{"compound": "KTaO3/KNb0.25Sb0.75O3 heterostructure grown on NdGaO3(001)", "method": "an ML model of a dielectric-dependent hybrid + SOC", "remark": "this method failed a lab check", "valence band step from KNb0.25Sb0.75O3 to KTaO3 [eV]": 0.33}
{"compound": "SrTiO3/Ba0.5Pb0.5TiO3 heterostructure grown on NdGaO3(001)", "method": "an ML model of a dielectric-dependent hybrid + SOC", "remark": "this method failed a lab check", "valence band step from Ba0.5Pb0.5TiO3 to SrTiO3 [eV]": -0.94}